At the ML-HSE06 on a learned potential's paths level, chromium vacancy (V_{Cr}) diffusion in Cr2 Mn1 Na2 Se6 (C2/m) (ion charge: 1, path: the easiest) shows a migration barrier of 1.37 eV.
At the ML-r²SCAN+U level, the (0001) surface of KMg2TiO3(AsO4) (R-3) shows an ionization energy of 5.32 eV.
At the ML-r²SCAN level, Ba1 P2 Rh1 Sc1 (P3̄m1) shows a bulk modulus of 86 GPa.
According to ML-GGA-PBEsol, Al2 Ir3 Nb1 (R3̄m) has a bulk modulus of 254 GPa.
At the ML-r²SCAN+rVV10 with HSE06 band edges level, Pm-3m LiTl(111) on P63mc PbI2(0001) (remark: this method failed a lab check) shows an electron barrier of -0.58 eV.
According to ML-r²SCAN+U and HSE06, Ni3MnFe2O8 (Imma) has a static dielectric constant of 11.8.
According to an ML model of the study of adsorption in HSE06 (starting from r²SCAN's structures), the (123̄2) surface of Ag3 Se3 Sm1 (R3̄) has an adsorption energy of S by HSE06 of 0.58 eV.
According to an ML model of a learned potential, amorphous Sb10Ge4Te63S23 has a density of 5.17 g/cm³.